Machine-learning estimates, not calculations

monoclinic HfO2 (P21/c), As_O substitutional defect next to the F-on-O substitution by estimated HSE06 => fixed-charge binding energy (q = +4) -0.3 eV
4H-SiC, S_Si substitution next to a Fe_i interstitial by ML-estimated HSE06 => binding energy (positive if they attract) (Fermi level at mid-gap) -0.06 eV
crystalline InGaZnO4, with Ga and Zn ordered in rows, N on O's site next to W on Zn's site by surrogate HSE06 => association energy for N_O(0) + W_Zn(+3) → N_O–W_Zn(+3) 1.72 eV
θ-Al2O3, Mo-on-Al substitution with La occupying one Al site as its nearest neighbour by ML-estimated HSE06 => binding energy (positive if they attract) (between neutral defects) 0.2 eV
wurtzite ZnO, complex of a lutetium atom occupying a zinc site and nitrogen at an oxygen site by ML-estimated HSE06 => binding energy (positive if they attract) (Lu_Zn(+1) + N_O(0) → Lu_Zn–N_O(+1)) 0.1 eV
hexagonal GeO2, interstitial vanadium next to interstitial vanadium by surrogate DFT-HSE06 => binding energy of the complex (> 0 is attractive) for vanadium_i^{+1} + vanadium_i^{+2} -> (vanadium_i–vanadium_i)^{+3} -0.76 eV
hexagonal La2O3 (P-3m1), Te at a site normally held by O in the first coordination shell of F occupying one O site by estimated HSE06 => complex binding energy, F_O(-1) + Te_O(0) → F_O–Te_O(-1) 0.99 eV
germanium, substitutional In on the Ge site next to a single Na interstitial by ML-predicted HSE06 => binding energy (positive if they attract) (between neutral defects) 1.17 eV